ML-DFT-r2SCAN gives Sr2BiSbO6 (Cmc21) an absolute hydrostatic piezoelectric constant d_h of 2.91 pC/N.
ML-r2SCAN+rVV10 predicts that the VN(001) (rock salt structure)/Pt3Sn(111) interface (remark: this method failed a lab check) has a work of adhesion (capped at twice the metal surface energy) of 1.84 J/m².
ML-r2SCAN+rVV10 gives the Fm-3m Mg2Si(111)/I-42d ZnSnAs2(100) interface an interface dipole of -1.31 eV.
ML-HSE06 + spin-orbit coupling predicts that the AlAs/AlP0.3125As0.6875 interface on a (110) GaAs substrate has an estimated band gap of AlAs of 1.97 eV.
ML-DFT-r2SCAN predicts that Rh2Al (Pnma) has a dielectric loss factor ε″ at 633 nm wavelength of 30.0.
ML-DFT-r2SCAN predicts that Ga4Sc6O15 (R3) has a m*_DOS,h of 8.9 m0.
ML-DFT-r2SCAN gives NaAgMoWO7 (P-1) an electronic zero-frequency reflectivity R(0) of 0.123.
ML-DFT-r2SCAN predicts that MgBeGe2N4 (P-3m1) has an average acoustic velocity of 5.39 km/s.
ML-DFT-r2SCAN predicts that V9Co7 (Pm-3m) has an elastic anisotropy index Aᵁ of 0.122.
ML-DFT-r2SCAN predicts that Y5O (C2/c) has a ρλ along the worst axis of 58 ×10⁻¹⁶ Ω m².
ML-r2SCAN shifted to the HSE06 gap predicts that Ag3Nb3O6(BO3)2 (P31m) has a photovoltaic efficiency limit of a 0.5 μm film from direct optical transitions of 0.9 %.
ML-DFT-r2SCAN gives neutral Va_{Re} in NbO-type ReN (Re-rich regime) a variation of the total magnetic moment of 0.01 μB.